Cu1 In1 Ti2 in P4/mmm was studied in ML-DFT-r2SCAN, where its ω_p equals 3.8 eV. Within ML-DFT-r2SCAN, Ca1 In3 Ir2 in Cmcm is found to have an ω_p of 3.7 eV. Within ML-r²SCAN+U, Ag3 Cl2 Fe1 Y6 in Pma2 is found to have an ω_p of 2.0 eV. Within ML-DFT-r2SCAN, Ru4 Sc1 Zr3 in Pmm2 is found to have an ω_p of 4.9 eV. Bi1 La2 Te1 in R3̄m was studied in ML-r²SCAN+rVV10, where its ω_p equals 3.8 eV. SmY3Si2W2 in Amm2 was studied in ML-DFT-r2SCAN, where its ω_p equals 2.3 eV. Within ML-r²SCAN, from the Fermi surface, Ga1 Pd1 Y4 in C2/c is found to have an average unscreened plasma frequency of 2.0 eV. Within ML-DFT-r2SCAN, In1 Sc3 Zr4 in I4/mmm is found to have an ω_p of 2.6 eV.